Machine-learning estimates, not calculations

When Co interstitial migration in 4H-carborundum (neutral charge state) is calculated with estimated r2SCAN meta-GGA, the migration barrier is 1.55 eV.